Surrogate-model predictions

* ceria (CeO2) (Fm-3m), Al substituting for Ce paired with a single Al atom replacing Ce at nearest-neighbour distance: surrogate HSE06 (remark: shallow levels aren't counted) transition level above valence band (+2/0) 0.99 eV
* monoclinic HfO2, B on Hf's site next to Ti on Hf's site: surrogate HSE06 (remark: shallow levels aren't counted) position of the 0/-1 level above the VBM 0.99 eV
* wurtzite AlN (P63mc), interstitial Fe next to interstitial vanadium (V, which isn't a vacancy): ML-predicted HSE (remark: shallow levels aren't counted) transition level ε(+1/0) measured from the VBM 4.19 eV
* wurtzite ZnO (P63mc), complex of N at an interstitial site and an interstitial Na atom at nearest-neighbour separation: ML-HSE06 (remark: shallow levels aren't counted) energy of the +1/0 transition above the valence band top 1.13 eV
* tetragonal SrTiO3, Fe occupying one Ti site as a nearest neighbour of the Si-on-Sr substitution: estimated HSE06 (remark: shallow levels aren't counted) position of the +2/+1 level above the VBM 0.86 eV
* θ-Al2O3, S on O's site next to Ti on Al's site: ML-HSE06 (remark: shallow levels aren't counted) ε(+3/+1) referenced to the valence band edge 0.67 eV
* 2H-MoS2 (P63/mmc), nearest-neighbour pair of Lu occupying one Mo site and an extra N atom between lattice sites: estimated HSE06 (remark: shallow levels aren't counted) ε(-1/-2) − E_V 1.36 eV
* α-quartz SiO2, nearest-neighbor pair of an extra, interstitial Be atom and a V_Si vacancy: estimated HSE06 (remark: shallow levels aren't counted) +2/+1 thermodynamic level (from VBM) 0.71 eV
* ZrSiO4 (I41/amd), single Mo atom replacing Si with Se substituting for O as its nearest neighbour: ML-predicted HSE06 (remark: shallow levels aren't counted) thermodynamic charge transition level (+4/+2) from the valence band 0.66 eV
* wurtzite GaN, nearest-neighbor pair of a Be interstitial and a Be atom at an interstitial site: ML-estimated HSE06 (remark: shallow levels aren't counted) position of the +4/+2 level above the VBM 2.53 eV
* monoclinic ZrO₂, As incorporated on the Zr sublattice complexed with the vanadium interstitial: estimated HSE06 (remark: shallow levels aren't counted) trap level E_t − E_v (+/0) 3.34 eV
* germanium, Li interstitial and Ni at a site normally held by Ge side by side: surrogate HSE06 (remark: shallow levels aren't counted) transition level above valence band (+1/-1) 0.12 eV
* zinc-blende GaP, S on P's site next to interstitial Be: ML-predicted HSE06 (remark: shallow levels aren't counted) (+3/+1) level measured from the valence band maximum 0.56 eV
* zinc-blende InP, nearest-neighbour configuration of an empty P lattice site and Ga occupying one P site: surrogate HSE06 (remark: shallow levels aren't counted) ε(+3/+2) above the valence band maximum 0.04 eV
* CuAu-I ordered InGaAs2, Nb occupying one In site adjacent to Y occupying one In site, an ordered alloy: ML-HSE06 (remark: shallow levels aren't counted) transition level above valence band (+2/0) 0.28 eV
* hexagonal La2O3, Ge on La's site next to Mg on La's site: ML-HSE06 (remark: shallow levels aren't counted) thermodynamic +2/0 level above the valence band 0.8 eV
* diamond cubic Si, Pt_Si-Mn_i pair: ML-predicted HSE06 (remark: shallow levels aren't counted) transition level above valence band (0/-1) 0.95 eV
* 4H-SiC (P63mc), V_C-Co_i pair: surrogate HSE06 (remark: shallow levels aren't counted) +3/+2 level relative to the VBM 0.38 eV
* β-Si3N4, complex of Mg at a Si site and Se replacing a N atom: surrogate HSE06 (remark: shallow levels aren't counted) +1/0 charge-state transition energy above the VBM 0.69 eV
* β-Ga2O3, nearest-neighbor pair of tin substituting for gallium and an As_Ga substitution: ML-HSE06 (remark: shallow levels aren't counted) transition level above valence band (+3/+1) 2.53 eV
* cubic Sc2O3 (Ia-3), single As atom replacing O next to Hf on the Sc sublattice: estimated HSE06 (remark: shallow levels aren't counted) transition level above valence band (0/-2) 5.32 eV
* InGaZnO4 (P2/m), Mg on Ga's site next to S on O's site, an ordered alloy: surrogate HSE06 (remark: shallow levels aren't counted) energy of the +3/+1 transition above the valence band top 1.11 eV
* HfZrO4 (Pc), nearest-neighbor pair of yttrium on the hafnium site and rhenium at a hafnium site, an ordered alloy: surrogate HSE06 (remark: shallow levels aren't counted) transition level above valence band (+1/0) 2.83 eV
* cubic GaAs, single Ge atom replacing Ga and the Te_As substitutional defect on neighbouring sites: ML-HSE06 (remark: shallow levels aren't counted) location of ε(+2/0) above the valence band edge 1.16 eV